Rough figures, taken from calculations and perturbed at random

At the approximate HSE06 level, a nearest-neighbor pair of Y at an Al site and a Ti atom occupying an Al site in α-Al2O3 shows a +2/+1 ionization level above the VBM of 0.14 eV.
According to approximate HSE06, Li on Be's site next to a vacancy of Be in wurtzite BeO (remark: Li_Be–v_Be can rearrange into a lower defect) has a transition level above valence band (0/-1) of 1.64 eV.
According to approximate HSE06, substitutional Mn on the Al sublattice in wurtzite AlN has a position of the 0/-1 level above the VBM of 1.94 eV.
At the approximate HSE06 level, the nearest-neighbour pair of Zn on the Ga sublattice and N at a site normally held by O in β-Ga2O3 (C2/m) (remark: N_O–Zn_Ga(+1) is lower with its parts further apart; N_O–Zn_Ga(+1) has rearranged away from the named sites; the host may rearrange around N_O–Zn_Ga(+1)) shows a transition level above valence band (+1/0) of 1.68 eV.
At the approximate HSE06 level, a nearest-neighbor pair of a boron atom occupying a carbon site and a boron atom occupying a carbon site in β-SiC shows an energy of the -1/-2 transition above the valence band top of 1.77 eV.
According to approximate HSE06, substitutional Bi on the Si site next to substitutional Pt on the Si site in diamond cubic Si (Fd-3m) (remark: at or just beyond a band edge in HSE06) has a +2/+1 charge-state transition energy above the VBM of -0.5 eV.
According to approximate HSE06, C at a N site paired with a Sc atom occupying a Ga site in wurtzite GaN (P63mc) has a ε(+3/0) − E_V of 0.31 eV.
At the approximate HSE06 level, the Mg_Si substitutional defect as a nearest neighbour of an interstitial O atom in beta-Si3N4 (remark: Mg_Si–O_i(+1) can rearrange into a lower defect; Mg_Si–O_i(0) can rearrange into a lower defect; Mg_Si–O_i can rearrange into a lower defect) shows a ε(+1/0) − E_V of 0.4 eV.
According to approximate HSE06, the nearest-neighbour configuration of P occupying one Si site and a single S atom replacing O in alpha-quartz SiO2 (P3221) has a E(+2/+1) − E_VBM of 0.23 eV.
According to approximate HSE06, the O monovacancy as a nearest neighbour of a vacancy on the O sublattice in zircon-type HfSiO4 has a E(-3/-4) − E_VBM of 6.51 eV.
At the approximate HSE06 level, the Li_Zn-V_Zn complex in wurtzite ZnO (remark: Li_Zn–v_Zn(+1) can rearrange into a lower defect) shows a +1/0 charge-state transition energy above the VBM of -0.13 eV.
According to approximate HSE06, P on C's site next to interstitial H in diamond (remark: P_C–H_i(+2) is lower with its parts further apart) has a transition level above valence band (+2/+1) of 0.56 eV.
At the approximate HSE06 level, C replacing a N atom in bulk hexagonal BN shows a thermodynamic charge transition level (+1/0) from the valence band of -0.4 eV.
At the approximate HSE06 level, As replacing a Ga atom in zinc-blende GaAs (F-43m) shows a ε(+2/+1) referenced to the valence band edge of -0.05 eV.
At the approximate HSE06 level, the F_O-H_i complex in ZrSiO4 (I41/amd) shows a 0/-1 thermodynamic level (from VBM) of 5.87 eV.
According to approximate HSE06, a complex of substitutional strontium on the hafnium sublattice and titanium substituting for hafnium in polar orthorhombic HfO2 has a ε(-3/-4) above the valence band maximum of 5.67 eV.